Neural-network predictions for real and hypothetical materials:

crystal; functional; remark; conduction band offset E_c(second layer) − E_c(first layer) [eV]
BaZr0.25Ge0.75O3/K0.5Na0.5Ta0.25Nb0.75O3 on SrHfO3(001); an ML model of a dielectric-dependent hybrid + SOC; this method failed a lab check; -0.44
β-Al0.25In0.5Ga1.25O3–β-Al0.75In0.25GaO3 heterointerface, coherently strained to (001)-oriented β-AlGaO3; an ML model of a dielectric-dependent hybrid + SOC; this method failed a lab check; 0.73
SrZr0.75Sn0.25O3–LaScO3 heterointerface, coherently strained to (001)-oriented SrZr0.75Sn0.25O3; an ML model of a dielectric-dependent hybrid + SOC; this method failed a lab check; 0.42
KNbO3–SrZr0.75Ti0.25O3 heterointerface, coherently strained to (001)-oriented Ba0.5Pb0.5Hf0.25Sn0.75O3; an ML model of a dielectric-dependent hybrid + SOC; this method failed a lab check; 1.46
β-Al0.5Ga1.5O3/β-Y2O3 on β-AlIn0.25Ga0.75O3(010); an ML model of a dielectric-dependent hybrid + SOC; this method failed a lab check; 1.29
BiInO3/LaLuO3 on LaScO3(001); an ML model of a dielectric-dependent hybrid + SOC; this method failed a lab check; 2.77
YGa0.75Lu0.25O3/KTa0.25Sb0.75O3 on PrScO3(001); an ML model of a dielectric-dependent hybrid + SOC; this method failed a lab check; -3.44
LaAl0.75In0.25O3/KTaO3 on Ba0.5Sr0.5Sn0.5Ge0.5O3(001); an ML model of a dielectric-dependent hybrid + SOC; this method failed a lab check; -2.51
Ba0.5Sr0.5Sn0.5Ti0.5O3/Ba0.5Ca0.5SnO3 on SrTiO3(001); an ML model of a dielectric-dependent hybrid + SOC; this method failed a lab check; -1.24
β-Al0.75In0.5Ga0.75O3–β-Al1.5In0.5O3 heterointerface, coherently strained to (−201)-oriented β-Al0.75Ga1.25O3; an ML model of a dielectric-dependent hybrid + SOC; this method failed a lab check; 0.84
β-Al1.25Ga0.75O3–β-Al0.75In0.25GaO3 heterointerface, coherently strained to (001)-oriented β-Ga2O3; an ML model of a dielectric-dependent hybrid + SOC; this method failed a lab check; -0.66
AgNbO3–AgTa0.5Nb0.5O3 heterointerface, coherently strained to (001)-oriented SrTiO3; an ML model of a dielectric-dependent hybrid + SOC; this method failed a lab check; 0.31